Surrogate-model predictions (not first-principles results):

compound & space group & theory & remark & result \\
\hline
InNaGeO4 & Pnma, #62 & ML-r2SCAN & - & ε_inf 3.24 \\
LuTa on amorphous HfSiO4 with 4.5 O/nm² between them & - & ML-r2SCAN & a learned potential made the glass & work of separation W_sep without relaxation 2.68 J/m^2 \\
orthorhombic PdF4(100) grown on tetragonal Cu2ZnGeS4(103) & - & ML-r2SCAN+rVV10 & this method failed a lab check & ideal work of separation 2.01 J/m^2 \\
Pd3AgBe2 & P21/m & ML-r2SCAN & - & predicted band-gap energy 0.00 eV \\